Surrogate-model predictions

- P63/mmc NiSb(10-11) on Fm-3m CoSi2(111): ML-r2SCAN+rVV10 separation work 2.5 J/m²
- lanthanum borate (011) with a monoclinic molybdenum dioxide (100) overlayer: ML-r2SCAN+rVV10 (remark: this method failed a lab check: work of separation) separation work 1.33 J/m²
- barium hexafluorotitanate (01-12) with an YbHg(100) overlayer: ML-r2SCAN+rVV10 (remark: this method failed a lab check: work of separation) separation work 1.43 J/m²
- niobium phosphide (001) with a molybdenum phosphide (10-11) overlayer: ML-r2SCAN+rVV10 separation work 4.28 J/m²
- yttrium phosphate (100) with a bismuth phosphate (0001) overlayer: ML-r2SCAN+rVV10 separation work 0.77 J/m²
- Im-3m Ta(100) on Pm-3m YMg(100): ML-r2SCAN+rVV10 separation work 2.58 J/m²
- zirconium trisulfide (001) with a molybdenum phosphide (10-11) overlayer: ML-r2SCAN+rVV10 (remark: this method failed a lab check: work of separation) separation work 1.25 J/m²
- Sr3Ti2O7(001) with an Ir3Si4(100) overlayer: ML-r2SCAN+rVV10 (remark: this method failed a lab check: work of separation) separation work 1.22 J/m²
- thorium oxyselenide (001) with a thulium(0001) overlayer: ML-r2SCAN+rVV10 (remark: this method failed a lab check: work of separation) separation work 1.78 J/m²
- Ca2AsI(0001) with a ruthenium aluminide (110) overlayer: ML-r2SCAN+rVV10 (remark: this method failed a lab check: work of separation) separation work 0.57 J/m²
- Nb2B3(010) with a palladium(110) overlayer: ML-r2SCAN+rVV10 separation work 4.55 J/m²
- t-ZrO2(100) with a KPrO2(10-14) overlayer: ML-r2SCAN+rVV10 separation work 1.52 J/m²
- molybdenum diselenide (0001) with a lithium niobite (0001) overlayer: ML-r2SCAN+rVV10 separation work 0.65 J/m²
- P-6m2 LiPd(10-11) on Fm-3m TaC(100): ML-r2SCAN+rVV10 separation work 1.98 J/m²
- lanthanum oxyselenide (0001) with a Zr5Al3C(0001) overlayer: ML-r2SCAN+rVV10 (remark: this method failed a lab check: work of separation) separation work 1.58 J/m²
- beryllium aluminate (010) with a barium sulfide (100) overlayer: ML-r2SCAN+rVV10 separation work 1.32 J/m²
- Cmc21 WP2(021) on P41212 TeO2(100): ML-r2SCAN+rVV10 (remark: this method failed a lab check: work of separation) separation work 0.89 J/m²
- Ba4As2O(001) with a Bi2Te2Se(0001) overlayer: ML-r2SCAN+rVV10 separation work 0.51 J/m²
- gallium arsenide (111)A with a Pd3Te2(110) overlayer: ML-r2SCAN+rVV10 (remark: this method failed a lab check: work of separation) separation work 1.62 J/m²
- R-3m SmSI(0001) on P2/c LuTaO4(010): ML-r2SCAN+rVV10 separation work 0.22 J/m²
- lithium iodide (100) with a ruthenium monosilicide (100) overlayer: ML-r2SCAN+rVV10 separation work 0.69 J/m²
- lead fluoride (111) with a dicobalt silicide (100) overlayer: ML-r2SCAN+rVV10 (remark: this method failed a lab check: work of separation) separation work 1.08 J/m²
- zinc oxide (10-10) with a cubic germanium telluride (111) overlayer: ML-r2SCAN+rVV10 separation work 0.71 J/m²
- potassium aurate (011) with a rhombohedral indium monoselenide (0001) overlayer: ML-r2SCAN+rVV10 separation work 0.31 J/m²